Surrogate-model predictions

At the estimated HSE06 level, the Be_Si-Li_i complex in diamond cubic Si [Fd-3m] shows a binding energy with the Fermi level at the conduction band's bottom of 0.98 eV.
At the estimated HSE06 level, a silicon monovacancy next to the vanadium interstitial in α-quartz silica (remark: shallow levels aren't counted) shows a trap level E$_t$ − E$_v$ (2-/3-) of 6.54 eV.
At the ML-predicted HSE06 level, the Zr-on-Hf substitution in the first coordination shell of Br occupying one O site in monoclinic HfO2 (remark: shallow levels aren't counted) shows a transition level above valence band (+3/+1) of 0.78 eV.
According to ML-estimated HSE06, the nearest-neighbour pair of an extra N atom between lattice sites and the Mo_Ga substitutional defect in In0.5Ga0.5As, with In and Ga in alternate (001) planes (the real alloy is mostly random) (remark: shallow levels aren't counted) has a +1/0 transition level relative to the CBM (downward) of 0.6 eV.
At the ML-HSE06 level, Ga on O's site next to Ta on Zr's site in Hf0.5Zr0.5O2 in hafnia's polar orthorhombic form, with Hf and Zr in alternate (001) planes shows a binding energy for Ga_O(0) + Ta_Zr(+1) → Ga_O–Ta_Zr(+1) of 0.67 eV.
According to ML-HSE06, an extra Be atom between lattice sites immediately neighbouring substitutional F on the N site in wurtzite GaN [P63mc] (remark: shallow levels aren't counted) has a depth of the +2/0 level below the CBM of 0.26 eV.
According to ML-estimated HSE06, the nearest-neighbour pair of Ba on the C sublattice and a single C vacancy in 4H-SiC [P63mc] (remark: shallow levels aren't counted) has a E(+2/+1) − E_VBM of 1.04 eV.
According to ML-predicted HSE06, an interstitial Cu atom next to substitutional F on the O site in wurtzite ZnO [P63mc] has an energy gain upon F_O(+1) + Cu_i(+1) → F_O–Cu_i(+2) of -0.51 eV.